Neural-network predictions for real and hypothetical materials.

With ML-r2SCAN+rVV10, we obtain for monolayer SnS2 on NiTe2 an unrelaxed W_sep of 0.28 J m⁻². With an ML model of a dielectric-dependent hybrid+SOC, we obtain for β-Al0.25In0.25Ga1.5O3/β-Al1.25Ga0.75O3 on β-Al0.5Ga1.5O3(−201) (remark: this method failed a lab check) a VBM of the first layer relative to the second layer of 0.46 eV. Calculations on a 1T-TaSe2 contact to ML SnSe2 with ML-r2SCAN+rVV10 yield an unrelaxed W_sep of 0.25 J m⁻². Calculations on Al4SnSb3Ir4 (space group Pmma) with ML-r2SCAN yield a free-carrier plasma frequency of 3.77 eV. With ML-HSE06, we obtain for Cu5Ge3SbTe10 (space group Cmc2_1) an estimated bandgap energy of 0.06 eV. Calculations on one silicon and one calcium atom with their lattice sites swapped in CaPd2Si2 (space group P4/nmm) (charge: 0) with ML-r2SCAN yield an energy required to interchange two atoms on nearby lattice sites of 3.22 eV. Calculations on amorphous Sb26Ge15S8Te51 with an ML model of a learned potential yield a mass density (ρ) of 5.61 g/cm3. With ML-r2SCAN+rVV10, we obtain for Ag2SbTe (space group P-6m2) a bulk elastic modulus of 75 GPa. With ML-r2SCAN, we obtain for a neutral vacancy on the lithium sublattice in LiMgCd3InO6 (space group C2/c) (Li-rich conditions) an energy of formation of 4.27 eV. With an ML model of a learned potential, we obtain for amorphous Al46Ta34La20 oxide a mass density (ρ) of 5.76 g/cm3. With ML-r2SCAN+rVV10, we obtain for a Rh(100) [Fm-3m]/LiBr(100) [Fm-3m] junction (remark: this method failed a lab check) an ideal work of separation of 0.81 J m⁻². With ML-r2SCAN+rVV10, we obtain for Ga0.43Sn0.35Zn0.22O1.57 glass (remark: a learned potential made the glass) a mass density (ρ) of 5.92 g/cm3.